ML estimates for materials that may not exist (not first-principles results)

| Crystal | Space group | Case | Theory | Remark | Transition level above valence band (0/-1) [eV] |
|---|---|---|---|---|---|
| ordered AgIn0.5Ga0.5Se2 | No. 82 | substitutional tantalum on the gallium site (Ta(Ga)) | ML-HSE06 | further charges may be stable | 1.7 |
| ordered BaSe0.8S0.2 | No. 71 | substitutional yttrium on the barium site (Y(Ba)) | ML-r²SCAN+rVV10 with HSE06 band edges | further charges may be stable | 3.1 |